Task: estimate the ML-HSE06 with spin–orbit coupling result for the CdS/GaAsP (P content 62.5%) heterojunction on a (001) GaAs substrate.
Answer: predicted band gap Eg of CdS 2.02 eV

Q: What does ML-HSE06 with spin–orbit coupling give for the In0.4375Ga0.5625As0.9375P0.0625/ZnCdSe (Zn content 87.5%) heterojunction on a (001) InP substrate?
A: The predicted band gap Eg of In0.4375Ga0.5625As0.9375P0.0625 is 0.69 eV.

Q: What does ML-HSE06 with spin–orbit coupling give for the InGaAs (In content 87.5%)/ZnCdTe (Zn content 56.25%) heterojunction on a (001) AlAs0.25Sb0.75 substrate?
A: The predicted band gap Eg of In0.875Ga0.125As is 0.302 eV.

Task: estimate the ML-HSE06 with spin–orbit coupling result for Ge0.9375Sn0.0625/Al0.375Ga0.625As0.875Sb0.125 on GaAs(110).
Answer: predicted band gap Eg of Ge0.9375Sn0.0625 0.480 eV